Ta$_{0.66}$La$_{0.34}$O$_{2.16}$ glass by ML-r2SCAN+rVV10 (remark: a learned potential made the glass) => formation energy -3.3 eV per atom
Y$_{3}$In$_{3}$Ga$_{2}$Te$_{6}$Se$_{6}$ [P$\bar{1}$] by ML-r2SCAN and r2SCAN+rVV10 => electronic contribution to the dielectric constant 7.6
amorphous SiO$_{2}$–HfO$_{2}$ dielectric stack incorporating a layer of Cs–Gd–O with cation fractions of 50% Cs and 50% Gd by ML-r2SCAN (remark: a learned potential made the glass; this method failed a lab check; the HfO2 is largely crystalline) => shift in threshold voltage -1.19 V
SrDy$_{2}$S$_{4}$ [I4$_{1}$/amd] by ML-HSE06 => static ε$_{r}$ 13
C14H12N2O3Mo [P-1] by ML-r2SCAN+rVV10 => m$_{h}$ 13 mₑ
InAs/In$_{0.375}$Al$_{0.625}$As$_{0.875}$Sb$_{0.125}$ heterostructure, strained to In$_{0.625}$Al$_{0.375}$As (001) by ML-HSE06 + spin-orbit coupling (remark: this method failed a lab check) => barrier height for electrons going from InAs to In$_{0.375}$Al$_{0.625}$As$_{0.875}$Sb$_{0.125}$ 0.8 eV
BaMg$_{3}$TiN$_{4}$ [Cm], Al$_{Ti}$ center by ML-HSE06 (remark: further charges may be stable) => (0/-) level relative to the valence band maximum 0.4 eV
Na$_{7}$Li$_{5}$(31$\bar{1}$) surface [C2/m] by ML-r2SCAN+rVV10 => workfunction 2.8 eV
CsNaBe$_{2}$F$_{6}$ [P3m1] by ML-r2SCAN => m$_{h}$ 16 mₑ
Ir [Fm-3m], dilute Sc solute by ML-r2SCAN => ΔH$_{sol}$ (elemental solute reference) -2.4 eV
bismuth niobium oxynitride glass (Bi$_{0.76}$Nb$_{0.24}$O$_{0.551}$N$_{0.793}$) by ML-r2SCAN+rVV10 (remark: a learned potential made the glass) => mass density 7.5 g/cm3
Ba$_{3}$GeTe$_{4}$ [Pmn2$_{1}$], O$_{Te}$ center, in the growth regime where the defect forms most readily by ML-r2SCAN with HSE06 band edges (remark: further charges may be stable) => formation energy for E$_{F}$ in the middle of the band gap 1.6 eV
CuPd(110) on Zr-ended CaZrO3(010) (orthorhombic perovskite structure) by ML-r2SCAN+rVV10 (remark: this method failed a lab check) => separation work 1.4 J/m2
In$_{0.6875}$Ga$_{0.3125}$As$_{0.25}$P$_{0.75}$/GaSb$_{0.5}$P$_{0.5}$ heterostructure, strained to GaAs (001) by ML-HSE06 + spin-orbit coupling (remark: this method failed a lab check) => barrier height for holes going from In$_{0.6875}$Ga$_{0.3125}$As$_{0.25}$P$_{0.75}$ to GaP$_{0.5}$Sb$_{0.5}$ -0.6 eV
Te$_{2}$ZrO$_{6}$ [Pca2$_{1}$] by ML-r2SCAN (remark: without LO-TO splitting) => maximum zone-center phonon frequency (no LO-TO splitting) 847 cm^-1
Co$_{0.55}$Y$_{0.32}$P$_{0.13}$ glass by ML-r2SCAN (remark: a learned potential made the glass) => mass density 6.3 g/cm3
Hf$_{3}$Ti$_{6}$V$_{3}$Tc$_{2}$Pd$_{3}$Pt [P4/mmm] by ML-PBEsol => electrical resistivity at 300 K 41 μΩ cm
Se$_{0.37}$Ta$_{0.36}$Sn$_{0.27}$ glass by ML-r2SCAN+rVV10 (remark: a learned potential made the glass) => mass density 8.9 g/cm3
AgVSi$_{2}$O$_{7}$(100) surface [I4/m] by ML-r2SCAN+U => specific surface energy 0.8 J/m2
amorphous Rh57Si35Ta8 oxide by an ML model of a learned potential => mass density 3.9 g/cm3
amorphous Si57Ba22Zr21 oxide by ML-r2SCAN with HSE06's shift (remark: a learned potential made the glass; this method failed a lab check) => estimated Tauc optical gap 5.8 eV
La$_{2}$Ir$_{4}$SnSb$_{3}$ [P$\bar{4}$m2] by ML-r2SCAN => plasma energy 3.5 eV
ThTi7N8 [Fm-3m], N migration by the vacancy mechanism, path: the easiest by ML-r2SCAN on a learned potential's paths => migration barrier 2.8 eV
Sr3Al3SbSi2O14 [P321] by ML-r2SCAN => α$_{V}$/3 at 300 K 6 ppm/°C
Hf4RhAl [P2/m], (001) surface by ML-RPBE => CO adsorption energy using the revised PBE functional of Hammer, Hansen and Nørskov -2.6 eV
Ga [Fm-3m], dilute Cr solute by ML-r2SCAN => ΔH$_{sol}$ (elemental solute reference) 0.1 eV
orthorhombic Ag$_{2}$CrO$_{4}$ by ML-r2SCAN => static ε$_{r}$ 12
Al$_{2}$TeSe$_{2}$ [Cc], V$_{Te}$ center, in the growth regime where the defect forms most readily by ML-r2SCAN+rVV10 with HSE06 band edges (remark: further charges may be stable) => formation energy for E$_{F}$ in the middle of the band gap 2.0 eV
C$_{12}$H$_{20}$CoS$_{2}$O$_{12}$ [P$\bar{1}$] by ML-r2SCAN+U+rVV10 => modulus of rigidity (G) 10 GPa
OsRu on amorphous Al2O3 with 7 O/nm² between them by ML-r2SCAN (remark: a learned potential made the glass; this method failed a lab check) => effective work function 6.0 eV
Tl(0001)/Hf-terminated SrHfO$_{3}$(101) interface by ML-r2SCAN+rVV10 (remark: this method failed a lab check) => separation work 0.7 J/m2
Ga$_{3}$Y/HfSiO$_{4}$ by ML-r2SCAN (remark: a learned potential made the glass) => unrelaxed W$_{ad}$ 1.3 J/m2